Values estimated by a neural network for possibly hypothetical materials:

* Fm-3m NiO(100) on Ia-3 AgSbF6(100): ML-r²SCAN+rVV10 (remark: this method failed a lab check) work of separation 0.68 J/m²
* Fm-3m CsF(110) on F-43m ZnSe(110): ML-r²SCAN+rVV10 with HSE06 band edges valence band offset ΔE<sub>v</sub> (positive if lower in ZnSe) -2.70 eV
* SrCoNi<sub>2</sub>Rh (No. 63): ML-PBEsol with spin–orbit coupling electron-phonon resistivity at 300 K 25.9 uOhm cm
* AgGaS2 (Cc), Ga on S's site: ML-HSE (remark: further charges may be stable) ε(0/-) − E<sub>v</sub> 1.61 eV
* glassy Ge<sub>0.34</sub>Se<sub>0.3</sub>S<sub>0.23</sub>In<sub>0.13</sub>: ML-r²SCAN+rVV10 (remark: a learned potential made the glass) per-atom formation energy -0.26 eV atom⁻¹
* amorphous Ga12Ge72Se16: ML-r²SCAN with HSE06's shift (remark: a learned potential made the glass; this method failed a lab check) estimated Tauc bandgap E<sub>g</sub> 0.57 eV
* glassy Zn<sub>0.78</sub>Hf<sub>0.14</sub>Y<sub>0.08</sub>O<sub>x</sub>: ML-r²SCAN+rVV10 (remark: a learned potential made the glass) per-atom formation energy -2.16 eV atom⁻¹
* CuAgB<sub>16</sub>H<sub>24</sub>Cl<sub>2</sub> (No. 1): ML-r²SCAN+rVV10 hole effective mass 8.9 mₑ
* Cs<sub>2</sub>MgCd<sub>2</sub>Si<sub>2</sub>H<sub>10</sub> (No. 15), V<sub>Cd</sub><sup>0</sup>, Cd-rich conditions: ML-r²SCAN energy of formation 0.59 eV
* glassy silicon strontium oxynitride (Si<sub>0.95</sub>Sr<sub>0.05</sub>O<sub>1.37</sub>N<sub>0.386</sub>): ML-r²SCAN (remark: a learned potential made the glass) ΔE<sub>form</sub> -2.44 eV atom⁻¹
* Ba<sub>4</sub>CuIrSn<sub>2</sub>O<sub>12</sub> (No. 12): ML-r²SCAN G 64 GPa
* Y12AlGaN6 (I4/m): ML-r²SCAN G 57 GPa
* a-SiO<sub>2</sub>/(Ce,Y)O<sub>x</sub>/a-HfO<sub>2</sub> (Ce:Y = 50:50 in the interlayer): ML-r²SCAN (remark: a learned potential made the glass; this method failed a lab check; the HfO2 is largely crystalline) ΔV<sub>th</sub> -0.450 V
* PuO2(SO4) (C2/c): ML-r²SCAN (remark: without LO-TO splitting) maximum zone-center phonon frequency (no LO-TO splitting) 1224 cm⁻¹
* rhombohedral CaGa<sub>2</sub>As<sub>2</sub>(10-14) contacted by hexagonal V<sub>2</sub>AlC(0001): ML-r²SCAN+rVV10 with HSE06 band edges (remark: this method failed a lab check) electron injection barrier 0.63 eV
* glassy yttrium silicon zirconium oxynitride (Y<sub>0.48</sub>Si<sub>0.29</sub>Zr<sub>0.23</sub>O<sub>0.704</sub>N<sub>0.704</sub>): ML-r²SCAN (remark: a learned potential made the glass) static relative permittivity 19.2
* a-SiO<sub>2</sub>/(Ca,Zr)O<sub>x</sub>/a-HfO<sub>2</sub> (Ca:Zr = 50:50 in the interlayer): ML-r²SCAN (remark: a learned potential made the glass; this method failed a lab check; the HfO2 is largely crystalline) ΔV<sub>th</sub> -0.494 V
* HfTiInN (No. 164): ML-r²SCAN formation enthalpy -1.15 eV atom⁻¹
* TlGa4Te3 (I4/mmm): ML-r²SCAN+rVV10 G 20.9 GPa
* Y<sub>2</sub>PtN<sub>2</sub> (101) (No. 139): ML-r²SCAN WF 2.59 eV
* Yb<sub>2</sub>Ni<sub>21</sub>B<sub>6</sub> (100) (No. 225): ML-r²SCAN surface energy γ 2.36 J/m²
* Ta<sub>3</sub>WAg<sub>4</sub> (No. 187): ML-r²SCAN, from the Fermi surface average Drude plasma frequency 4.60 eV
* LaGa<sub>2</sub>Al<sub>2</sub> (112) (No. 129): ML-r²SCAN WF 3.90 eV
* rhombohedral InSe(0001) with a tetragonal InGaP<sub>2</sub>(100) [zincblende (110)] overlayer: ML-r²SCAN+rVV10 with HSE06 band edges valence band offset ΔE<sub>v</sub> (positive if lower in InSe) 0.36 eV